Surrogate-model predictions

[surrogate HSE06] rutile SnO2, first-neighbour pair formed by one Si atom in place of a host Sn atom and the H_i defect: binding energy (positive if they attract) (Si_Sn(+1) + H_i(+1) → Si_Sn–H_i(+2)) = 0.03 eV
[ML-predicted HSE06] monoclinic ZrO2, N_O substitution beside As on the O site: complex binding energy with E_F at the host's own trapped hole's level = -3.64 eV
[estimated HSE06] β-Ga2O3, nearest-neighbour configuration of In on the Ga sublattice and an extra N atom between lattice sites: fixed-charge binding energy for In_Ga(0) + N_i(+1) → In_Ga–N_i(+1) = -0.11 eV
[surrogate HSE06] quartz-type GeO2, Si on Ge's site next to interstitial Co: neutral complex dissociation energy = 0.13 eV
[ML-predicted HSE06] c-BN, one Hf atom in place of a host B atom as a nearest neighbour of a single C interstitial: complex binding energy, Hf_B(+1) + C_i(+2) → Hf_B–C_i(+3) = -0.83 eV
[ML-predicted HSE06] zinc-blende SiGe, substitutional Pd on the Si sublattice paired with Y on the Ge site, an ordered alloy: binding energy (positive if they attract) (Fermi level at the valence band's top) = 0.88 eV
[estimated HSE06] α-Al2O3, Ag on the Al sublattice adjacent to a single C atom replacing Al: fixed-charge binding energy (q = -3) = 0.08 eV
[surrogate HSE06] Cu2O [Pn-3m], N replacing an O atom beside Cl replacing an O atom: neutral complex dissociation energy = 1.26 eV